interface between VNi3 and AlGaN2(000-1); ML-r2SCAN with HSE06 band edges (remark: this method failed a lab check); electron injection barrier 2.01 eV
interface between YCu2 and F-terminated diamond(001); ML-r2SCAN with HSE06 band edges (remark: this method failed a lab check); electron injection barrier 0.37 eV
interface between RhGa and F-terminated diamond(001); ML-r2SCAN with HSE06 band edges (remark: this method failed a lab check); electron injection barrier 1.47 eV
AgZn on GaAs(001); ML-r2SCAN with HSE06 band edges (remark: this method failed a lab check); electron injection barrier 0.79 eV
interface between Pd5B2 and c-BN(110); ML-r2SCAN with HSE06 band edges (remark: this method failed a lab check); electron injection barrier 2.55 eV
interface between VB and ZnSe(001); ML-r2SCAN with HSE06 band edges (remark: this method failed a lab check); electron injection barrier 1.13 eV
ZrRh3 on diamond(110); ML-r2SCAN with HSE06 band edges (remark: this method failed a lab check); electron injection barrier 4.25 eV
Zr2Ni on diamond(111); ML-r2SCAN with HSE06 band edges (remark: this method failed a lab check); electron injection barrier 4.07 eV
interface between Ti2N and Ge(111); ML-r2SCAN with HSE06 band edges (remark: this method failed a lab check); electron injection barrier 0.53 eV
interface between LaRh3 and InP(110); ML-r2SCAN with HSE06 band edges (remark: this method failed a lab check); electron injection barrier 0.30 eV
interface between Au and CdZnTe2(001); ML-r2SCAN with HSE06 band edges (remark: this method failed a lab check); electron injection barrier 0.72 eV
interface between NbPd3 and Si(001), with segregated Mo; ML-r2SCAN with HSE06 band edges (remark: this method failed a lab check); electron injection barrier 0.57 eV
interface between YCu5 and InAlAs2(001); ML-r2SCAN with HSE06 band edges (remark: this method failed a lab check); electron injection barrier 0.29 eV
interface between TaRu and diamond(111); ML-r2SCAN with HSE06 band edges (remark: this method failed a lab check); electron injection barrier 4.18 eV
interface between Nb and F-terminated diamond(110); ML-r2SCAN with HSE06 band edges (remark: this method failed a lab check); electron injection barrier 0.96 eV
Hf2Ga3 on diamond(110); ML-r2SCAN with HSE06 band edges (remark: this method failed a lab check); electron injection barrier 4.28 eV
interface between Zr2Cu and Ga2AsSb(110); ML-r2SCAN with HSE06 band edges (remark: this method failed a lab check); electron injection barrier 0.05 eV
interface between Pd and AlGaN2(10-10); ML-r2SCAN with HSE06 band edges (remark: this method failed a lab check); electron injection barrier 2.39 eV
interface between Sc3In and ZnTe(110); ML-r2SCAN with HSE06 band edges (remark: this method failed a lab check); electron injection barrier 0.72 eV
interface between ErBi and AlGaAs2(110); ML-r2SCAN with HSE06 band edges (remark: this method failed a lab check; 4f levels left out); electron injection barrier 0.91 eV
interface between RhBi and Si(110), with segregated Au; ML-r2SCAN with HSE06 band edges (remark: this method failed a lab check); electron injection barrier 0.65 eV
CaAl2 on AlP(001); ML-r2SCAN with HSE06 band edges (remark: this method failed a lab check); electron injection barrier 0.36 eV
ScAu on c-BN(001); ML-r2SCAN with HSE06 band edges (remark: this method failed a lab check); electron injection barrier 3.22 eV
interface between Hf3Ge2 and Si(001), with segregated As; ML-r2SCAN with HSE06 band edges (remark: this method failed a lab check); electron injection barrier 0.21 eV